Machine-learning estimates, not calculations

Compound & Functional & Remark & Ideal work of separation [J m⁻²] \\
\hline
TbMg (111)/SrIn₂P₂ (0001) stack & estimated r2SCAN+rVV10 & this method failed a lab check: work of separation & 2.2 \\